At the ML-r2SCAN+rVV10 level, ZrYLiSe4 in No. 1 shows a zone-center wavenumber νLO of the highest longitudinal mode of 325 cm⁻¹.
According to ML-r2SCAN+U, Ti2NiMgO6 in No. 146 has a zone-center wavenumber νLO of the highest longitudinal mode of 773 cm⁻¹.